Values estimated by a neural network for real and hypothetical materials:

Calculations on VCoAl2 (Fm-3m) with ML-r2SCAN, quasi-harmonic to first order yield a mean linear thermal expansion coefficient at 300 K from r2SCAN of 10 ppm/°C.

Calculations on a (101)-oriented surface of GaAsO4 (I4_1/a, no. 88) (from the bulk band edges) with ML-r²SCAN yield an ionization energy of 8.5 eV.

With an ML model of a dielectric-dependent hybrid with spin–orbit coupling, we obtain for PbTiO3/K0.5Ag0.5Nb0.25Sb0.75O3 on LSAT(001) (remark: this method failed a lab check) a conduction band offset ΔEc (positive if lower in PbTiO3) of -0.5 eV.

Calculations on the TiN(001)/BaO-terminated BaZrO3(001) interface with ML-r2SCAN+rVV10 (remark: this method failed a lab check) yield an ideal work of separation of 0.7 J/m2.